Approximate values: calculated results with some random noise added.

For fluorine in ruthenium at 650 K, approximate r2SCAN meta-GGA gives the free energy of segregation to grain boundaries as -1.8 eV.
For Ti in Cu at 900 K, we find the approximate r2SCAN meta-GGA free energy of segregation to grain boundaries to be about -0.46 eV.
With the approximate r2SCAN meta-GGA functional, the free energy of segregation to grain boundaries for tungsten in rhodium at 600 K works out to about -0.16 eV.
This section concerns cobalt in titanium at 500 K, whose free energy of segregation to grain boundaries in approximate r2SCAN meta-GGA is -0.89 eV.
Note on B in Ti at 800 K: free energy of segregation to grain boundaries with approximate r2SCAN meta-GGA is about -0.24 eV.
The approximate r2SCAN meta-GGA data give the free energy of segregation to grain boundaries for chlorine in ruthenium at 400 K as about -1.8 eV.
Applied to Rh in Co at 700 K, approximate r2SCAN meta-GGA gives the free energy of segregation to grain boundaries as -0.2 eV.
According to approximate r2SCAN meta-GGA, the free energy of segregation to grain boundaries for niobium in platinum at 400 K equals about -0.09 eV.
The predicted free energy of segregation to grain boundaries for bismuth in nickel at 550 K, using approximate r2SCAN meta-GGA, is -1.19 eV.
Note on Pt solute in hcp Co at 800 K: free energy of segregation to grain boundaries with approximate r2SCAN meta-GGA is about -0.09 eV.
Here the free energy of segregation to grain boundaries for fluorine in titanium at 900 K is given by approximate r2SCAN meta-GGA as -0.12 eV.
In the case of tantalum in cobalt at 700 K, the free energy of segregation to grain boundaries from approximate r2SCAN meta-GGA is -0.83 eV.
Based on approximate r2SCAN meta-GGA, the free energy of segregation to grain boundaries for copper in platinum at 500 K is estimated at about 0.20 eV.
Property: free energy of segregation to grain boundaries; system: tin in platinum at 700 K; approximate r2SCAN meta-GGA value: about -0.6 eV.
As for manganese in gold at 750 K, the free energy of segregation to grain boundaries with approximate r2SCAN meta-GGA comes out at 0.09 eV.
In approximate r2SCAN meta-GGA, the free energy of segregation to grain boundaries associated with titanium in molybdenum at 550 K is -0.03 eV.
